{"compound": "solid solution of lead in platinum at a temperature of 600 K", "method": "ML-r2SCAN", "ΔG_seg at grain boundaries [eV]": -0.58}